Properties predicted by machine learning for real and hypothetical materials (not simulated directly)

[ML-r2SCAN meta-GGA] Zr10Mn7Zn2Pt14 in I4mm, tetragonal: reflectance R(λ_dip) = 47.8 %
[ML-r2SCAN meta-GGA] HgMo6Te8 in R-3, rhombohedral: reflectance R(λ_dip) = 41.0 %